In0.9375Ga0.0625As–In0.125Al0.75Ga0.125As0.875P0.125 heterointerface grown on AlAs0.375Sb0.625(001) by ML-HSE06 with spin–orbit coupling (remark: this method failed a lab check) → ΔEv (In0.9375Ga0.0625As relative to In0.125Al0.75Ga0.125As0.875P0.125) 0.27 eV
Al0.375Ga0.625As–Al0.25Ga0.75As0.8125P0.1875 heterointerface grown on GaAs(001) by ML-HSE06 with spin–orbit coupling (remark: this method failed a lab check) → ΔEv (Al0.375Ga0.625As relative to Al0.25Ga0.75As0.8125P0.1875) -0.01 eV
In0.3125Ga0.6875As0.0625Sb0.9375–GaAs0.4375Sb0.5625 heterointerface grown on Al0.875Ga0.125Sb(110) by ML-HSE06 with spin–orbit coupling (remark: this method failed a lab check) → ΔEv (In0.3125Ga0.6875As0.0625Sb0.9375 relative to GaAs0.4375Sb0.5625) 0.13 eV
Zn0.5Cd0.5S–ZnSe heterointerface grown on GaAs(110) by ML-HSE06 with spin–orbit coupling (remark: this method failed a lab check) → ΔEv (Zn0.5Cd0.5S relative to ZnSe) -0.60 eV
In0.0625Ga0.9375As0.8125P0.1875–In0.1875Al0.3125Ga0.5As0.875Sb0.125 heterointerface grown on InP(001) by ML-HSE06 with spin–orbit coupling (remark: this method failed a lab check) → ΔEv (In0.0625Ga0.9375As0.8125P0.1875 relative to In0.1875Al0.3125Ga0.5As0.875Sb0.125) 0.10 eV
MgO–In0.3125Al0.6875N heterointerface grown on ZnO(0001) by ML-HSE06 with spin–orbit coupling (remark: this method failed a lab check) → ΔEv (MgO relative to In0.3125Al0.6875N) -0.68 eV
In0.625Al0.0625Ga0.3125As–GaP heterointerface grown on GaSb(001) by ML-HSE06 with spin–orbit coupling (remark: this method failed a lab check) → ΔEv (In0.625Al0.0625Ga0.3125As relative to GaP) -0.07 eV
Si0.46875Ge0.5Sn0.03125–Al0.6875Ga0.3125As heterointerface grown on Si0.75Ge0.25(001) by ML-HSE06 with spin–orbit coupling (remark: this method failed a lab check) → ΔEv (Si0.46875Ge0.5Sn0.03125 relative to Al0.6875Ga0.3125As) 0.56 eV
In0.5625Ga0.4375As/Cd0.25Mg0.75S on GaAs(001) by ML-HSE06 with spin–orbit coupling (remark: this method failed a lab check) → ΔEv (In0.5625Ga0.4375As relative to Cd0.25Mg0.75S) 2.32 eV
Zn0.9375Mg0.0625S0.1875Se0.8125–GaAs0.875Sb0.125 heterointerface grown on GaAs(110) by ML-HSE06 with spin–orbit coupling (remark: this method failed a lab check) → ΔEv (Zn0.9375Mg0.0625S0.1875Se0.8125 relative to GaAs0.875Sb0.125) -1.33 eV
In0.1875Al0.625Ga0.1875As0.5P0.5–AlAs0.6875P0.3125 heterointerface grown on Si0.28125Ge0.71875(110) by ML-HSE06 with spin–orbit coupling (remark: this method failed a lab check) → ΔEv (In0.1875Al0.625Ga0.1875As0.5P0.5 relative to AlAs0.6875P0.3125) 0.16 eV
In0.875Ga0.125As–AlAs0.4375Sb0.5625 heterointerface grown on InAs(110) by ML-HSE06 with spin–orbit coupling (remark: this method failed a lab check) → ΔEv (In0.875Ga0.125As relative to AlAs0.4375Sb0.5625) -0.03 eV